At the ML-PBE0, of the electrons alone, at long wavelengths level, CaSi4N6 (Cmcm) shows a refractive index of 2.01.
According to ML-HSE06, Sr6CdZr(BO3)6 (R-3) has a refractive index of 1.74.
At the ML-HSE06 level, CaTbGaB$_{2}$O$_{7}$ (Cmm2) shows a refractive index of 1.81.
According to ML-r2SCAN, H2 S1 Th1 (Pmmn, no. 59) has a refractive index of 2.80.
According to ML-r2SCANh, of the electrons alone, at long wavelengths, SrMg$_{2}$F$_{6}$ (P$\bar{3}$1m) has a refractive index of 1.375.
At the ML-HSE06 level, Ag$_{2}$CdSiS$_{4}$ (I$\bar{4}$2m) shows a refractive index of 2.33.
According to ML-HSE06, Cu3ZrO4 (P2/m) has a refractive index of 2.28.
According to ML-r2SCAN and r2SCAN+rVV10, BaSrCdSb$_{2}$ (Cmc2$_{1}$) has a refractive index of 3.20.
According to ML-HSE06, Rb4PtSi2O7 (P-1) has a refractive index of 1.622.
At the ML-r2SCANh, of the electrons alone, at long wavelengths level, Y2MgPtO6 (P21/c) shows a refractive index of 2.13.
According to ML-r2SCAN+U and HSE06, Fe$_{2}$Cu$_{11}$W$_{3}$O$_{23}$ (Pbcm) has a refractive index of 2.22.
At the ML-PBE0, of the electrons alone, at long wavelengths level, RbTlEr$_{4}$Ta$_{2}$W$_{4}$S$_{24}$ (P2) shows a refractive index of 2.31.
According to ML-HSE06, Sc3TlIn2Se9 (P-1) has a refractive index of 2.78.
According to ML-r2SCAN, PbBi2S4 (Pnma) has a refractive index of 3.57.
At the ML-HSE06 level, Sr$_{2}$MnGaS$_{5}$ (P1) shows a refractive index of 2.40.
At the ML-r2SCAN and r2SCAN+rVV10 level, NaRaBi (P$\bar{6}$2m) shows a refractive index of 3.16.
According to ML-r2SCAN, of the electrons alone, at long wavelengths, MgZnGeO4 (Pnma) has a refractive index of 1.83.
According to ML-r2SCAN and HSE06, CdRh$_{2}$S$_{4}$ (Fd$\bar{3}$m) has a refractive index of 3.08.
At the ML-HSE06 level, Y$_{2}$MgRhO$_{6}$ (P2$_{1}$/c) shows a refractive index of 2.27.
According to ML-r2SCAN and PBEsol+U, Sr$_{3}$Cu$_{2}$Fe$_{2}$O$_{5}$Te$_{2}$ (I4/mmm) has a refractive index of 2.99.
At the ML-r2SCAN+U and PBEsol+U level, PbHf$_{2}$O$_{5}$ (P$\bar{1}$) shows a refractive index of 2.28.
At the ML-r2SCAN+U and HSE06 level, Zn$_{2}$NiOF$_{5}$ (C2) shows a refractive index of 1.72.
At the ML-r2SCANh, of the electrons alone, at long wavelengths level, K$_{2}$NaAs$_{3}$O$_{9}$ (Ima2) shows a refractive index of 1.579.
According to ML-r2SCAN and HSE06, LaAcO$_{2}$Se (I4mm) has a refractive index of 2.26.
According to ML-r2SCAN, BaGe(BO3)2 (R-3) has a refractive index of 1.77.
According to ML-r2SCAN, of the electrons alone, at long wavelengths, zirconium tungstate (C2/m) has a refractive index of 1.98.
At the ML-HSE06 level, Ca$_{2}$As$_{2}$SCl$_{12}$ (P2$_{1}$/c) shows a refractive index of 1.79.
At the ML-r2SCAN level, barium molybdate (I4$_{1}$/a) shows a refractive index of 1.83.
At the ML-HSE06 level, Ti$_{2}$Co$_{2}$GeTeS (P$\bar{4}$m2) shows a refractive index of 4.23.
At the ML-HSE06 level, molybdic oxide (Pbcn) shows a refractive index of 2.20.
According to ML-r2SCAN, of the electrons alone, at long wavelengths, Rb$_{2}$Ca$_{2}$TiCd$_{14}$Te$_{21}$ (F$\bar{4}$3m) has a refractive index of 2.61.
At the ML-r2SCAN and r2SCAN+rVV10 level, Sc$_{2}$Zr$_{3}$O$_{4}$N$_{2}$I$_{4}$ (P$\bar{3}$m1) shows a refractive index of 2.38.